amorphous Al61Ca21Si18 oxide
functional: ML-r2SCAN with HSE06's shift
remark: a learned potential made the glass; this method failed a lab check
predicted optical band gap (Tauc): 5.88 eV

amorphous Ge22As15Mo9Se54
functional: ML-r2SCAN with HSE06's shift
remark: a learned potential made the glass; this method failed a lab check
predicted optical band gap (Tauc): 1.42 eV

amorphous titanium zirconium barium aluminum oxide (Zr/(Ti+Zr+Ba+Al) = 0.24, Ba/(Ti+Zr+Ba+Al) = 0.16, Al/(Ti+Zr+Ba+Al) = 0.11)
functional: ML-r2SCAN with HSE06's shift
remark: a learned potential made the glass; this method failed a lab check
predicted optical band gap (Tauc): 4.39 eV

amorphous zirconium lutetium oxide (Lu/(Zr+Lu) = 0.4)
functional: ML-r2SCAN with HSE06's shift
remark: a learned potential made the glass; this method failed a lab check
predicted optical band gap (Tauc): 5.20 eV

amorphous germanium phosphorus yttrium oxide (P/(Ge+P+Y) = 0.18, Y/(Ge+P+Y) = 0.16)
functional: ML-r2SCAN with HSE06's shift
remark: a learned potential made the glass; this method failed a lab check
predicted optical band gap (Tauc): 5.09 eV

amorphous Sb39Se51S10
functional: ML-r2SCAN with HSE06's shift
remark: a learned potential made the glass; this method failed a lab check
predicted optical band gap (Tauc): 1.43 eV

amorphous Si34Sn35Ba16In15 oxide
functional: ML-r2SCAN with HSE06's shift
remark: a learned potential made the glass; this method failed a lab check
predicted optical band gap (Tauc): 3.56 eV

amorphous boron calcium germanium oxide (Ca/(B+Ca+Ge) = 0.29, Ge/(B+Ca+Ge) = 0.07)
functional: ML-r2SCAN with HSE06's shift
remark: a learned potential made the glass; this method failed a lab check
predicted optical band gap (Tauc): 6.29 eV

amorphous hafnium aluminum tantalum oxide (Al/(Hf+Al+Ta) = 0.34, Ta/(Hf+Al+Ta) = 0.26)
functional: ML-r2SCAN with HSE06's shift
remark: a learned potential made the glass; this method failed a lab check
predicted optical band gap (Tauc): 5.00 eV

amorphous Nb36Ge36Hf28 oxide
functional: ML-r2SCAN with HSE06's shift
remark: a learned potential made the glass; this method failed a lab check
predicted optical band gap (Tauc): 4.53 eV

a-Se-Sb-Te-Ga (17 at.% Sb, 15 at.% Te and 14 at.% Ga, balance Se)
functional: ML-r2SCAN with HSE06's shift
remark: a learned potential made the glass; this method failed a lab check
predicted optical band gap (Tauc): 1.08 eV

amorphous niobium bismuth oxide (Bi/(Nb+Bi) = 0.35)
functional: ML-r2SCAN with HSE06's shift
remark: a learned potential made the glass; this method failed a lab check
predicted optical band gap (Tauc): 3.86 eV